Machine-learning estimates (not calculations).

When a largely disordered AuHf/a-ZrO$_2$ gate stack, with 7 O/nm² at the interface is calculated with ML-r2SCAN meta-GGA (remark: a learned potential made the glass), the unrelaxed work of adhesion is 4.35 J/m^2.
When CdAg$_2$SiSe$_3$S in #8 is calculated with ML-r2SCAN meta-GGA, the static dielectric constant ε$_0$ is 10.1.
When amorphous In0.8Sc0.2O1.5 on 4H-SiC is calculated with ML-r²SCAN with hybrid band edges (remark: a learned potential made the glass; this method failed a lab check), the conduction band step from 4H-SiC to In$_{0.8}$Sc$_{0.2}$O$_{1.5}$ is -1.85 eV.
When PbLi$_4$Sr$_3$I$_3$Br$_9$ in #36 is calculated with ML-HSE06 hybrid DFT, the estimated electronic band gap is 4.39 eV.
When Ga$_4$BaAs$_{12}$ in #204 is calculated with ML-r2SCAN meta-GGA, the K$_0$ is 63 GPa.
We ran ML-r2SCAN meta-GGA on B$_3$O$_3$As in #26 and found that its shear modulus is 102 GPa.
When Al$_4$BeMgS$_8$ in #198 is calculated with ML-HSE06 hybrid DFT, the estimated electronic band gap is 3.71 eV.
When Al0.875In0.125As/In0.625Ga0.375P on GaAs(110) is calculated with ML-HSE06+SOC (remark: this method failed a lab check), the valence band step from In$_{0.625}$Ga$_{0.375}$P to Al$_{0.875}$In$_{0.125}$As is 0.00 eV.
When a H$_\text{i}$ center in Ta$_{12}$Gd$_3$LaO$_{36}$ in #8 is calculated with ML-DD-RSH-CAM (remark: further charges may be stable), the (−/0) charge transition level above the VBM is 5.33 eV.
When Fe2SbAs in P-4m2 is calculated with ML-r²SCAN+rVV10, quasi-harmonic to first order, the r²SCAN orientation-averaged coefficient of linear thermal expansion at 300 K is 10.3 10⁻⁶/K.
We ran ML-r2SCAN meta-GGA on barium dissolved at low concentration in bcc tungsten and found that its enthalpy of solution from the pure element is 7.27 eV.
We ran ML-r2SCAN meta-GGA on WMg$_3$O$_6$ in #14 and found that its ΔH$_f$ is -2.74 eV atom⁻¹.
We ran ML-r²SCAN+rVV10 with HSE06 band edges on the cubic Ta (110)/cubic BaS (100) interface (remark: this method failed a lab check) and found that its n-SBH is 0.02 eV.
When Ac2CaGeO6 in P4/n is calculated with ML-r2SCAN meta-GGA, the valence-band hole effective mass is 2.86 m_e.
When a V$_\text{Ga}$ center in GaInP$_2$ in #26 is calculated with ML-HSE06 hybrid DFT (remark: further charges may be stable), the (0/+) charge transition level above the VBM is 0.99 eV.
We ran ML-r2SCAN meta-GGA on In$_3$PtNi$_2$Mg$_3$ in #189 and found that its Drude plasma energy ħΩ_p is 4.87 eV.
We ran ML-HSE06+SOC on Al0.375Ga0.625Sb/CdSe on In0.25Al0.75As(001) (remark: this method failed a lab check) and found that its valence band step from CdSe to Al$_{0.375}$Ga$_{0.625}$Sb is 1.52 eV.
We ran ML-r2SCAN meta-GGA on Hf dissolved in Ag at 500 K and found that its grain-boundary segregation free energy ΔG$_{seg}$ is -0.10 eV.
We ran ML-r2SCAN meta-GGA on Y12AlGa3Si5 in R3 and found that its ΔH$_f$ is -0.68 eV atom⁻¹.
When Pnma Pt2Ge3(001) on Cmc21 Cs2S3(110) is calculated with ML-r²SCAN+rVV10 with HSE06 band edges (remark: this method failed a lab check), the n-SBH is 1.52 eV.
We ran ML-HSE06 hybrid DFT on ZnLiCsGeP$_4$ in #2 and found that its high-frequency dielectric constant ε$_∞$ is 6.92.
We ran ML-r2SCAN meta-GGA on melt-quenched amorphous Ti-Te-O (cation ratio Ti:Te = 52:48) (remark: a learned potential made the glass) and found that its dielectric constant κ (static) is 24.9.
We ran an ML model of the study of adsorption in HSE06+D4 (starting from r²SCAN's structures) on the (100) surface plane of Hg$_5$Sr in #12 and found that its adsorption energy of carbon from HSE06 with the D4 dispersion correction is 4.64 eV.
When K3Li3Bi2 in P4/nmm is calculated with ML-r²SCAN+rVV10, quasi-harmonic to first order, the r²SCAN orientation-averaged coefficient of linear thermal expansion at 300 K is 34.7 10⁻⁶/K.
We ran ML-r2SCAN meta-GGA on Zr6NiAs2 in P-62m and found that its shear modulus is 73 GPa.
When a tetragonal ZnAl$_2$Se$_4$ (100)/orthorhombic YCuS$_2$ (100) stack is calculated with ML-r²SCAN+rVV10 with HSE06 band edges, the valence band step from YCuS$_2$ to ZnAl$_2$Se$_4$ is -0.82 eV.
We ran ML-r2SCAN meta-GGA on TaRuAs in F-43m (at 300 K) and found that its κ$_{lat}$ without phonon-isotope scattering is 28.3 W/(m·K).
We ran ML-r2SCAN meta-GGA on Cs3RbTaNb3O12 in C2/m and found that its shear modulus is 32.5 GPa.
When Ge$_5$Te$_4$S in #160 is calculated with ML-HSE06 hybrid DFT, the estimated electronic band gap is 0.63 eV.
When K$_2$GeC$_{23}$NPF$_{12}$ in #1 is calculated with ML-r²SCAN+rVV10, the K$_0$ is 78 GPa.
We ran ML-r²SCAN+rVV10 on amorphous Al49B37Mg14 oxide (remark: a learned potential made the glass) and found that its density ρ is 2.68 g/cm3.
When the (100) surface plane of Al$_7$Ag$_5$ in #38 is calculated with ML-r2SCAN meta-GGA, the work function is 4.33 eV.